Estimates for ideal, clean interfaces

compound; method; remark; work of separation [J/m2]
hexagonal PbI₂(0001)/hexagonal CdS(0001)A; ML-estimated r2SCAN+rVV10; -; 0.8
hexagonal Sr(0001)/tetragonal Bi₂O₂Te(101); ML-estimated r2SCAN+rVV10; this method failed a lab check: work of separation; 1.8
cubic Ba₃SnO(110)/hexagonal Ti₂InN(0001); ML-estimated r2SCAN+rVV10; -; 1.1
orthorhombic YGe(111)/cubic ZrRu(100); ML-estimated r2SCAN+rVV10; -; 3.5
hexagonal AcCl₃(10-10)/orthorhombic RuAl₂(001); ML-estimated r2SCAN+rVV10; -; 0.5
hexagonal Dy(10-10)/tetragonal Hf₂Ge(112); ML-estimated r2SCAN+rVV10; -; 2.8
tetragonal Ba₂OTe(001)/tetragonal AgLaOS(001); ML-estimated r2SCAN+rVV10; -; 0.9
cubic TiRe(110)/cubic TiIr₃(110); ML-estimated r2SCAN+rVV10; -; 5.8
tetragonal Pt₃Ge(112)/tetragonal CoPt(001); ML-estimated r2SCAN+rVV10; -; 4.2
rhombohedral BiFeO₃(11-20)/cubic ThO₂(110); ML-estimated r2SCAN+rVV10; -; 1.7
Ga(010) deposited on Ta₂O₅(110); ML-estimated r2SCAN+rVV10; this method failed a lab check: a work of adhesion's change between two substrates; 0.9
cubic RhSi(111)/cubic Pt(111); ML-estimated r2SCAN+rVV10; -; 3.8